Q: What does ML-r²SCAN give for Ca21Co7W2N24 in I-4 (at 300 K)?
A: The cutoff frequency for 90% of the phonon heat transport is 147 cm^-1.